Estimated by a model fitted to DFT

estimated HSE06 predicts that a C vacancy complexed with interstitial F in C (Fd3̄m, no. 227) (remark: shallow levels aren't counted) has a (0/-1) level relative to the valence band maximum of 1.56 eV.
surrogate HSE06 predicts that Ge substituting for La complexed with Re substituting for Al in rhombohedral perovskite LaAlO₃ has a pair binding energy (> 0 is attractive) for (Ge_La–Re_Al)′′′′ formed from Ge_La′′′ + Re_Al′ of 0.61 eV.
surrogate HSE06 predicts that Be on Zr's site next to Y on Hf's site in HfZrO4 (Pc) (an ordered alloy) (remark: shallow levels aren't counted) has a (-1/-3) level relative to the valence band maximum of 1.8 eV.
surrogate HSE06 gives Ta substituting for Ge complexed with interstitial C in tetragonal GeO₂ a pair binding energy (> 0 is attractive) for Fermi level in the middle of the gap of -0.24 eV.